Properties predicted by machine learning for known or invented materials.

With ML-DFT (r2SCAN), we obtain for SrZnO2 (P3121) an average linear thermal expansivity at T = 300 K of 8.7 ppm/°C.
With ML-r²SCAN, quasi-harmonic to first order, we obtain for monoclinic C10H14O3S2 (P21) an αV/3 at 300 K (r2SCAN) of 25.2 ppm/°C.
Calculations on Sc4Cr3Ga21Ir4Rh18 (I4/mmm) with ML-r²SCAN, quasi-harmonic to first order yield an αV/3 at 300 K (r2SCAN) of 10.0 ppm/°C.
With ML-r²SCAN, quasi-harmonic to first order, we obtain for trigonal AuCa8InSb6 (P-3m1) an αV/3 at 300 K (r2SCAN) of 17.0 ppm/°C.
With ML-r²SCAN+rVV10, we obtain for cubic Al3In2P2Sb3 (Fm-3m) an average linear thermal expansivity at T = 300 K of 9.9 ppm/°C.
Calculations on MoMn4C2 (Cmcm) with ML-DFT (r2SCAN) yield an average linear thermal expansivity at T = 300 K of 9.8 ppm/°C.
Calculations on zircon-type LaO4P with ML-r²SCAN, quasi-harmonic to first order yield an αV/3 at 300 K (r2SCAN) of 4.3 ppm/°C.
With ML-r²SCAN+rVV10, quasi-harmonic to first order, we obtain for rhombohedral Bi6O12W (R-3) an αV/3 at 300 K (r2SCAN) of 8.4 ppm/°C.
Calculations on hexagonal Au3RhZr5 (P63/mcm) with ML-DFT (r2SCAN) yield an average linear thermal expansivity at T = 300 K of 9.5 ppm/°C.
Calculations on tetragonal Fe3Pt2 (P4/mmm) with ML-r²SCAN, quasi-harmonic to first order yield an αV/3 at 300 K (r2SCAN) of 11.3 ppm/°C.
Calculations on monoclinic C9GaRbTe2 (P21/c) with ML-r²SCAN, quasi-harmonic to first order yield an αV/3 at 300 K (r2SCAN) of 12.8 ppm/°C.
With ML-DFT (r2SCAN), we obtain for trigonal Ag6Al4Ti7Zr2 (P-3m1) an average linear thermal expansivity at T = 300 K of 10.9 ppm/°C.
Calculations on trigonal CuNpTe2 (P3m1) with ML-r²SCAN+rVV10, quasi-harmonic to first order yield an αV/3 at 300 K (r2SCAN) of 11.3 ppm/°C.
With ML-DFT (r2SCAN), we obtain for triclinic H20C18SO6 (P-1) an average linear thermal expansivity at T = 300 K of 23.7 ppm/°C.
Calculations on Sr5Zn2CuO6 (C2) with ML-DFT (r2SCAN) yield an average linear thermal expansivity at T = 300 K of 12.9 ppm/°C.
With ML-DFT (r2SCAN), we obtain for Mg31ZnO32 (Pm-3m) an average linear thermal expansivity at T = 300 K of 10.3 ppm/°C.